Rough figures, taken from calculations and perturbed at random

monoclinic HfO2 (P21/c), complex formed by a C substitutional on O and a F substitutional on O by approximate HSE06 (remark: C_O–F_O(+7) has rearranged away from the named sites; C_O–F_O(+7) may not be converged; C_O–F_O(+5) may not be converged) → transition level ε(+7/+5) measured down from the CBM 3.28 eV
alpha-GaN, complex formed by an Al substitutional on Ga and a Sn substitutional on Ga by approximate HSE06 → association energy (Fermi energy at the valence band edge, energy cost of separating the pair) 0.31 eV
Si-I, complex formed by Zn at a substitutional site and an O interstitial by approximate HSE06 → association energy (Zn_Si[-1] + O_i[0] → (Zn_Si-O_i)[-1], energy cost of separating the pair) 0.28 eV
hexagonal La2O3 (P-3m1), complex formed by a N substitutional on O and a missing O atom by approximate HSE06 (remark: a level of N_O–v_O may be missing) → transition level ε(+4/+2) measured from the VBM 1.83 eV
bixbyite In2O3 (Ia-3), complex formed by a F substitutional on O and a F interstitial by approximate HSE06 → transition level ε(+1/0) measured from the VBM 0.15 eV
zinc-blende GaP (F-43m), complex formed by a Cd substitutional on Ga and a Mg substitutional on Ga by approximate HSE06 → association energy (Cd_Ga[-1] + Mg_Ga[-1] + h⁺ → (Cd_Ga-Mg_Ga)[-1], energy cost of separating the pair) 0.38 eV
wurtzite ZnO (P63mc), complex formed by a Li substitutional on Zn and a Si substitutional on Zn by approximate HSE06 (remark: Li_Zn probably holds its hole too weakly here) → association energy (Li_Zn[-1] + Si_Zn[+2] → (Li_Zn-Si_Zn)[+1], energy cost of separating the pair) 1.15 eV
Si2N2O (Cmc21), complex formed by a missing O atom and a H interstitial by approximate HSE06 (remark: the host may rearrange around v_O–H_i(-3); at or just beyond a band edge in HSE06) → transition level ε(-2/-3) measured down from the CBM -0.38 eV
C (Fd-3m), As on C's site next to As on C's site by approximate HSE06 (remark: As_C–As_C(0) has rearranged away from the named sites; the host may rearrange around As_C–As_C(0); As_C–As_C(0) may not be converged) → association energy (neutral pair from neutral constituents, energy cost of separating the pair) 0.91 eV
4H-SiC, complex formed by a Mg substitutional on Si and a vanadium substitutional on Si by approximate HSE06 → transition level ε(-1/-2) measured from the VBM 1.68 eV
HfZrO4 (Pc), complex formed by a F substitutional on O and a Sr substitutional on Hf, atomically ordered alloy by approximate HSE06 → association energy (F_O[-1] + Sr_Hf[-2] → (F_O-Sr_Hf)[-3], energy cost of separating the pair) 0.41 eV
zircon-type HfSiO4, complex formed by a F substitutional on O and a N substitutional on O by approximate HSE06 → association energy (F_O[+1] + N_O[+2] → (F_O-N_O)[+3], energy cost of separating the pair) -0.68 eV
corundum (Al2O3), complex formed by a Ti substitutional on Al and an Y substitutional on Al by approximate HSE06 → association energy (Fermi energy at the valence band edge, energy cost of separating the pair) -0.11 eV
beta-Si3N4, complex formed by a Ge substitutional on Si and a H interstitial by approximate HSE06 → association energy (neutral pair from neutral constituents, energy cost of separating the pair) 0.43 eV
β-Ga2O3, interstitial Be (Be_i) diffusion, charge state +2 by approximate HSE06 → migration energy along [0 1 0] 0.96 eV
monoclinic ZrO2, complex formed by a La substitutional on Zr and a Si substitutional on Zr by approximate HSE06 (remark: the host may rearrange around La_Zr–Si_Zr(+1); the host may rearrange around La_Zr–Si_Zr(+2)) → transition level ε(+2/+1) measured down from the CBM 4.95 eV
InGaZnO4 (P2/m), complex formed by a Ga-on-Zn antisite and an O self-interstitial, atomically ordered alloy by approximate HSE06 → association energy (Fermi energy at the conduction band edge, energy cost of separating the pair) 1.43 eV
BN (F-43m), C on B's site next to C on N's site by approximate HSE06 (remark: at or just beyond a band edge in HSE06) → transition level ε(0/-2) measured down from the CBM -0.1 eV
diamond-cubic Ge (Fd-3m), complex formed by N at a substitutional site and Si at a substitutional site by approximate HSE06 → association energy (neutral pair from neutral constituents, energy cost of separating the pair) 1.12 eV
low quartz (SiO2), complex formed by a Ga substitutional on Si and a P substitutional on Si by approximate HSE06 → association energy (Ga_Si[0] + P_Si[+1] → (Ga_Si-P_Si)[+1], energy cost of separating the pair) 0.81 eV
rhombohedral LaAlO3 (R-3c), complex formed by a Mg substitutional on Al and a Sr substitutional on La by approximate HSE06 (remark: the host may rearrange around Mg_Al–Sr_La(+1)) → association energy (Mg_Al[+1] + Sr_La[0] → (Mg_Al-Sr_La)[+1], energy cost of separating the pair) 0.72 eV
BAs (F-43m), Ge migration by the vacancy mechanism, zinc-blende, on B's site, paired with a vacancy of B, charge -2 by approximate HSE06 → 3D migration barrier 4.11 eV
rhombohedral YOF, interstitial Hf (Hf_i) diffusion, charge state +2, unpaired electrons: 2 by approximate r2SCAN (remark: If the spin changes on the way, to 0 unpaired electrons, the barrier in r2SCAN could be as low as 3.91 eV) → 2D migration barrier in the (0 0 1) plane 3.75 eV
rutile TiO2, interstitial Sn (Sn_i) diffusion, charge state +4 by approximate r2SCAN → migration energy along [1 0 0] 2.03 eV
2H-AlN, complex formed by a C substitutional on N and a C substitutional on N by approximate HSE06 (remark: C_N–C_N(+3) may not be converged) → association energy (C_N[+1] + C_N[+1] + h⁺ → (C_N-C_N)[+3], energy cost of separating the pair) 3.18 eV
zinc-blende AlAs (F-43m), C on As's site next to C on As's site by approximate HSE06 → association energy (C_As[-1] + C_As[-1] → (C_As-C_As)[-2], energy cost of separating the pair) -0.61 eV
ordered zinc-blende InGaAs2, interstitial Ar (Ar_i) diffusion, charge state 0 by approximate r2SCAN (remark: In r2SCAN, at the highest saddle, a mostly filled level lies 0.19 eV above the host's conduction edge, so with that method's gap the defect may not hold this charge there) → 2D migration barrier in the (0 0 1) plane 1.23 eV
molybdenite (MoS2) (P63/mmc), complex formed by a Se substitutional on S and a W substitutional on Mo by approximate HSE06 → association energy (Fermi energy at mid-gap, energy cost of separating the pair) -0.16 eV